monoclinic CaGa2O4, Ga_Ca defect by ML-DD-RSH-CAM (remark: further charges may be stable) → charge-state transition level (+/0) referenced to the VBM 5.4 eV
SrZn3O4 (Pmn21), O vacancy by ML-r2SCAN with HSE06 band edges (remark: further charges may be stable) → charge-state transition level (+/0) referenced to the VBM 2.2 eV
monoclinic CdZn2S3 (Cc, no. 9), In_Cd defect by ML-HSE (remark: further charges may be stable) → charge-state transition level (+/0) referenced to the VBM 2.8 eV
orthorhombic HgH2GeSe4 (I222, no. 23), Sr_H defect by ML-HSE (remark: further charges may be stable) → charge-state transition level (+/0) referenced to the VBM 1.5 eV
CdZnGe2P4 (I-4), Ge on Zn's site by ML-r2SCAN with HSE06 band edges (remark: further charges may be stable) → charge-state transition level (+/0) referenced to the VBM 1.2 eV
orthorhombic Al5P3S3 (Pmm2, no. 25), S_P defect by ML-HSE (remark: further charges may be stable) → charge-state transition level (+/0) referenced to the VBM 2.4 eV
tetragonal GaInGeS4 (I-4, no. 82), V_Ge defect by ML-r2SCAN with HSE06 band edges (remark: further charges may be stable) → charge-state transition level (+/0) referenced to the VBM 0.6 eV
orthorhombic In2AlN3 (Cmc2_1, no. 36), O_N defect by ML-r2SCAN with HSE06 band edges (remark: further charges may be stable) → charge-state transition level (+/0) referenced to the VBM 2.0 eV
triclinic TlZn2(HAsO4)(AsO4) (P-1, no. 2), O_i defect by ML-r2SCAN with HSE06 band edges (remark: further charges may be stable) → charge-state transition level (+/0) referenced to the VBM 1.2 eV
YSc3Se6 (Ia-3), Se vacancy by ML-DD-RSH-CAM (remark: further charges may be stable) → charge-state transition level (+/0) referenced to the VBM 2.1 eV
orthorhombic BaLaCuS3 (Cmcm, no. 63), Ba_i defect by ML-r2SCAN with HSE06 band edges (remark: further charges may be stable) → charge-state transition level (+/0) referenced to the VBM 2.2 eV
GeSe (Pnma), Sn on Ge's site by ML-DD-RSH-CAM (remark: further charges may be stable) → charge-state transition level (+/0) referenced to the VBM 0.1 eV